Task: estimate the ML-r²SCAN with hybrid band edges result for amorphous V0.7La0.3O2.2 on SiGe (remark: a learned potential made the glass; this method failed a lab check).
Answer: conduction-band offset ΔE$_{c}$ (V$_{0.7}$La$_{0.3}$O$_{2.2}$ relative to SiGe) 0.87 eV

Q: What does ML-DFT (r2SCAN) give for amorphous Zr86W14 (remark: a learned potential made the glass)?
A: The energy of formation from the elements is 0.18 eV/atom.

Q: What does ML-r²SCAN+rVV10 give for paired Hf-on-Te and Te-on-Hf antisites in orthorhombic HfTeS$_{3}$ (Pnma) (charge: 0)?
A: The total energy change on exchanging the positions of two nearby atoms is 2.39 eV.

Q: What does ML-DFT (r2SCAN) give for orthorhombic Au$_{2}$V$_{3}$O$_{12}$(311) (Pbcn)?
A: The DFT-r2SCAN CO adsorption energy is -1.01 eV.

Task: estimate the ML-DFT (r2SCAN) result for tetragonal FeCu(110) (P4/mmm).
Answer: surface energy 2.09 J m-2

Task: estimate the ML-r²SCAN+rVV10 result for the B-terminated zirconium diboride (0001) (aluminium diboride structure)/vanadium(110) interface (remark: this method failed a lab check).
Answer: work of separation 6.59 J m-2

Task: estimate the ML-DFT (r2SCAN) result for triclinic Y$_{3}$B$_{2}$Al$_{3}$O$_{12}$ (P1).
Answer: formation energy per atom -3.39 eV/atom

Task: estimate the ML-hybrid DFT (HSE06) result for monoclinic K$_{2}$MnCl$_{4}$F$_{2}$ (C2/m).
Answer: estimated band-gap energy 2.26 eV

Q: What does ML-r²SCAN+rVV10 give for PbAg2SnSe4 (I222) (remark: without LO-TO splitting)?
A: The highest Γ-point phonon frequency is 225 cm^-1.

Task: estimate the ML-r²SCAN+rVV10 result for a neutral Se vacancy in K4GaSe3 (C2/m) (Se-rich).
Answer: formation energy E$_{f}$ 3.35 eV

Q: What does ML-DFT (r2SCAN) give for Sr8Ag2Ga (C2/m)?
A: The modulus of rigidity is 8.8 GPa.

Task: estimate the ML-DFT (r2SCAN) result for Sr at infinite dilution in hexagonal silver (P6$_{3}$/mmc).
Answer: enthalpy of solution from the pure element 0.11 eV

Q: What does ML-hybrid DFT (HSE06) give for a Nb-on-Y substitution in rhombohedral yttrium carbodiimide (R$\bar{3}$c) (remark: further charges may be stable)?
A: The (0/-) CTL above the VBM is 4.13 eV.

Q: What does ML-GW (G₀W₀@HSE06) give for BaSrHgGe (F-43m)?
A: The estimated band-gap energy is 0.45 eV.

Q: What does ML-hybrid DFT (HSE06) give for Ag2Pt3O8 (C2/m)?
A: The estimated band-gap energy is 0.00 eV.

Q: What does ML-DFT (r2SCAN) give for amorphous Co–Ta–B alloy (86 at.% Co, 10 at.% Ta and 4 at.% B) (remark: a learned potential made the glass)?
A: The mass density ρ$_{m}$ is 10.14 g/cc.

Q: What does ML-DFT (r2SCAN) give for La2W2O7(TeO3)2 (P21/c)?
A: The ε(0) is 16.7.

Q: What does ML-r²SCAN+U give for monoclinic Ag$_{2}$CuMnCl$_{6}$ (P2$_{1}$/c)?
A: The formation energy per atom is -0.98 eV/atom.

Q: What does ML-r²SCAN+U give for monoclinic Fe$_{2}$OF$_{4}$(10$\bar{1}$) (P2$_{1}$/c)?
A: The ionization potential (IP) is 8.27 eV.

Q: What does ML-DFT (r2SCAN) give for hexagonal Sc$_{5}$GeTe$_{4}$ (P$\bar{6}$c2)?
A: The bulk modulus B is 67 GPa.

Q: What does ML-hybrid DFT (HSE06) give for triclinic Cd$_{16}$Ca$_{7}$CuU$_{8}$O$_{48}$ (P$\bar{1}$)?
A: The estimated band-gap energy is 3.25 eV.

Task: estimate the ML-r²SCAN+rVV10 with HSE06 band edges result for the zinc metatitanate (0001) (ilmenite structure)/zinc(0001) interface.
Answer: n-type barrier height 1.72 eV

Task: estimate the ML-DFT (r2SCAN) result for a neutral S monovacancy in hexagonal lutetium oxysulfide (P6$_{3}$/mmc) (S-rich).
Answer: formation energy E$_{f}$ 5.29 eV

Q: What does ML-r²SCAN+rVV10 give for amorphous Y89H11 at 2.910 g/cm³ (remark: a learned potential made the glass)?
A: The energy of formation from the elements is 0.07 eV/atom.